compound & theory & remark & Young's modulus (Y) [GPa] \\
\hline
non-crystalline In$_2$O$_3$-MgO-ZnO (39.2 mol% MgO and 21 mol% ZnO, balance In$_2$O$_3$) & ML-r2SCAN+rVV10 & a learned potential made the glass & 111 \\
amorphous Ti46Si44Ge10 oxide & ML-r2SCAN+rVV10 & a learned potential made the glass & 71 \\
non-crystalline In$_{10}$S$_{70}$Sn$_7$Te$_{13}$ & ML-r2SCAN+rVV10 & a learned potential made the glass & 21 \\
amorphous Ge25Sb6Te36Se33 & ML-r2SCAN+rVV10 & a learned potential made the glass & 18 \\
non-crystalline La$_2$O$_3$-Ta$_2$O$_5$-B$_2$O$_3$ (48 mol% La$_2$O$_3$ and 3 mol% B$_2$O$_3$, balance Ta$_2$O$_5$) & ML-r2SCAN+rVV10 & a learned potential made the glass & 84 \\
non-crystalline TiO$_2$-ZrO$_2$-SnO$_2$-Ga$_2$O$_3$ (30.1 mol% ZrO$_2$, 26.9 mol% SnO$_2$ and 3.6 mol% Ga$_2$O$_3$, balance TiO$_2$) & ML-r2SCAN+rVV10 & a learned potential made the glass & 127 \\
non-crystalline In$_{0.82}$Ga$_{0.12}$Sn$_{0.06}$O$_{1.53}$ & ML-r2SCAN+rVV10 & a learned potential made the glass & 111 \\
amorphous Fe37Ni34B29 & ML-DFT (r2SCAN) & a learned potential made the glass; the modulus is about 15% above a fully relaxed glass's & 173 \\
amorphous Cu45Al28Bi27 oxide & ML-r2SCAN+rVV10 & a learned potential made the glass & 70 \\
non-crystalline Ta$_2$O$_5$-doped SrO (19.8 mol% Ta$_2$O$_5$) & ML-r2SCAN+rVV10 & a learned potential made the glass & 61 \\
amorphous N31Si69 at 2.099 g/cm³ & ML-r2SCAN+rVV10 & a learned potential made the glass & 104 \\
non-crystalline Si$_{0.48}$Al$_{0.2}$Ca$_{0.19}$B$_{0.13}$O$_x$N$_y$ (N/(N+O) = 0.3) & ML-r2SCAN+rVV10 & a learned potential made the glass & 103 \\
non-crystalline Si$_{0.26}$B$_{0.45}$N$_{0.29}$ (2.272 g/cc) & ML-r2SCAN+rVV10 & a learned potential made the glass & 159 \\
amorphous Si62Al38 oxynitride with 42% N & ML-r2SCAN+rVV10 & a learned potential made the glass & 165 \\
non-crystalline Ga$_{26}$Se$_{43}$Te$_{31}$ & ML-r2SCAN+rVV10 & a learned potential made the glass & 24 \\
amorphous Ni72Nb22Lu6 oxide & ML-r2SCAN+rVV10 & a learned potential made the glass & 101 \\
non-crystalline ZnO-Ga$_2$O$_3$-Al$_2$O$_3$-SiO$_2$ (17 mol% Ga$_2$O$_3$, 11.3 mol% SiO$_2$ and 8.8 mol% Al$_2$O$_3$, balance ZnO) & ML-r2SCAN+rVV10 & a learned potential made the glass & 96 \\
amorphous Sn45Se45P10 oxide & ML-r2SCAN+rVV10 & a learned potential made the glass & 60 \\
non-crystalline Zn$_{0.76}$Hf$_{0.24}$O$_{1.24}$ & ML-r2SCAN+rVV10 & a learned potential made the glass & 101 \\
amorphous Si72Zr15Ni13 oxide & ML-r2SCAN+rVV10 & a learned potential made the glass & 68 \\
amorphous Ge34Sb20Se28Te18 & ML-r2SCAN+rVV10 & a learned potential made the glass & 28 \\
non-crystalline Bi$_{0.91}$Zr$_{0.09}$O$_{1.545}$ & ML-r2SCAN+rVV10 & a learned potential made the glass & 44 \\
non-crystalline SiO$_2$-B$_2$O$_3$-La$_2$O$_3$-Y$_2$O$_3$ (15.7 mol% B$_2$O$_3$, 8.5 mol% La$_2$O$_3$ and 6.5 mol% Y$_2$O$_3$, balance SiO$_2$) & ML-r2SCAN+rVV10 & a learned potential made the glass & 62 \\
non-crystalline Zr$_{0.4}$Ga$_{0.32}$Hf$_{0.28}$O$_x$N$_y$ (N/(N+O) = 0.92) & ML-r2SCAN+rVV10 & a learned potential made the glass & 153 \\